Machine-learning estimates, not calculations

Within ML-HSE06, the Fe_Zr-Si_Hf complex in Hf0.5Zr0.5O2 in hafnia's polar orthorhombic form, with Hf and Zr in alternate (001) planes is found to have a binding energy at E_F = the conduction band's bottom of -0.59 eV.

Within ML-HSE06, interstitial Fe next to interstitial Zr in monoclinic ZrO2 is found to have a binding energy (positive if they attract) (Fe_i(+2) + Zr_i(+4) → Fe_i–Zr_i(+6)) of -0.88 eV.

Within ML-HSE06, the Cr_i defect adjacent to a single N interstitial in α-quartz SiO2 is found to have a binding energy (positive if they attract) (Cr_i(+1) + N_i(0) → Cr_i–N_i(+1)) of 2.81 eV.

Within surrogate HSE06, a single Be atom replacing Ga directly beside Sr occupying one Ga site in wurtzite GaN is found to have a reaction energy gain for Be_Ga(0) + Sr_Ga(0) → Be_Ga–Sr_Ga(0) of 1.27 eV.

A single Mn interstitial paired with O substituting for Ga at nearest-neighbour distance in β-Ga2O3 was studied in ML-estimated HSE06, where its energy gain upon O_Ga(-2) + Mn_i(0) → O_Ga–Mn_i(-2) equals 3.08 eV.

The first-neighbour pair formed by As occupying one Si site and Pd at a site normally held by Si in Si-I was studied in ML-predicted HSE06, where its binding energy of the pair in charge state -1 equals 0.89 eV.

Within ML-predicted HSE06, the 1NN complex of an interstitial O atom with Ge at a site normally held by Mo in 2H-MoS2 is found to have a binding energy (positive if they attract) (Ge_Mo(-1) + O_i(0) → Ge_Mo–O_i(-1)) of 0.14 eV.

One Hf atom in place of a host C atom next to Si on the C sublattice in 4H-SiC was studied in estimated HSE06, where its binding energy for all-neutral constituents equals 0.07 eV.

Within surrogate HSE06, La replacing a Be atom paired with Y substituting for Be in wurtzite BeO is found to have a binding energy (positive if they attract) (La_Be(-1) + Y_Be(-1) → La_Be–Y_Be(-2)) of 1.33 eV.

Within ML-predicted HSE06, Ta substituting for Ca adjacent to interstitial H in CaF2 (space group Fm-3m) is found to have a charge-conserving binding energy for Ta_Ca(0) + H_i(-1) → Ta_Ca–H_i(-1) of 0.84 eV.

Tantalum on the aluminum site beside scandium on the aluminum site in wurtzite AlN was studied in surrogate HSE06, where its charge-neutral pair binding energy equals 0.42 eV.

Within ML-predicted HSE06, a nearest-neighbor pair of a V_C vacancy and substitutional fluorine on the carbon sublattice in diamond is found to have a binding energy for E_F pinned at the valence band's top of 4.11 eV.

A complex of a Be_Al substitution and C substituting for Al in alpha-Al2O3 (space group R-3c) was studied in ML-estimated HSE06, where its binding energy associated with Be_Al(-1) + C_Al(+1) → Be_Al–C_Al(0) equals 1.01 eV.

Within estimated HSE06, a complex of the S vacancy and a Li interstitial in 2H-WS2 (space group P63/mmc) is found to have a charge-conserving binding energy for v_S(-1) + Li_i(+1) → v_S–Li_i(0) of 0.9 eV.

One Sn atom in place of a host In atom with a single In atom replacing As as its nearest neighbour in CuAu-I ordered InGaAs2 (space group P-4m2) (an ordered alloy) was studied in ML-predicted HSE06, where its neutral complex dissociation energy equals 1 eV.

Within estimated HSE06, C on N's site next to interstitial Be in β-Si3N4 (space group P63/m) is found to have a E_B (neutral) of 2.4 eV.